Predictions of a model fitted to DFT for possibly hypothetical materials (not first-principles results):

## Si(111)–ScH2 interface, with interfacial W
ML-r²SCAN results
areal energy density of the interface: 0.65 J/m2

## 4H-SiC(0001)–Hf3Si2 interface
ML-r²SCAN results
areal energy density of the interface: 1.83 J/m2

## YRh on diamond(001)
ML-r²SCAN results
areal energy density of the interface: 3.29 J/m2

## F-terminated diamond(110)–LaPd5 interface
ML-r²SCAN results
areal energy density of the interface: -4.05 J/m2

## InGaAs2(001)–RhPb2 interface
ML-r²SCAN results
areal energy density of the interface: 0.54 J/m2

## VFe on Ge(111)
ML-r²SCAN results
areal energy density of the interface: 1.42 J/m2

## Si(111)–CoSn2 interface, with interfacial As
ML-r²SCAN results
areal energy density of the interface: 0.42 J/m2

## AlGaN2(10-10)–NiSi interface
ML-r²SCAN results
areal energy density of the interface: 1.62 J/m2

## ZrGa2 on Si(110), with segregated Y
ML-r²SCAN results
areal energy density of the interface: 0.37 J/m2

## SiGe(100)–TiCo2 interface
ML-r²SCAN results
areal energy density of the interface: 0.56 J/m2

## InGaAs2(001)–Zr2Ni interface
ML-r²SCAN results
areal energy density of the interface: -0.62 J/m2

## SiGe(100)–W2B interface
ML-r²SCAN results
areal energy density of the interface: 1.77 J/m2